Mg$_{14}$Ga$_{2}$Dy [F$\bar{4}$3m, No. 216]; ML-r2SCAN; intrinsic resistivity at 300 K 24.2 micro-ohm cm
V$_{3}$Sc$_{2}$AsC$_{2}$ [P6$_{3}$/mmc, No. 194]; ML-r2SCAN; intrinsic resistivity at 300 K 62 micro-ohm cm
Au$_{2}$Ag$_{3}$K [P6/mmm, No. 191]; ML-PBEsol; intrinsic resistivity at 300 K 6.4 micro-ohm cm
Y$_{4}$Ge$_{3}$BiSe$_{4}$ [P2/m, No. 10]; ML-r2SCAN; intrinsic resistivity at 300 K 28.8 micro-ohm cm
Mo$_{6}$Zr$_{5}$V [P4/mmm, No. 123]; ML-r2SCAN; intrinsic resistivity at 300 K 32.8 micro-ohm cm
ScY$_{5}$As$_{6}$ [C2/m, No. 12]; ML-PBEsol+SOC; intrinsic resistivity at 300 K 25.6 micro-ohm cm
La$_{3}$Sc$_{2}$Cu$_{4}$Sb$_{6}$Rh$_{17}$ [P3, No. 143]; ML-r2SCAN; intrinsic resistivity at 300 K 62 micro-ohm cm
Sn$_{4}$Au$_{3}$Mn [Cmce, No. 64]; ML-r2SCAN; intrinsic resistivity at 300 K 32.5 micro-ohm cm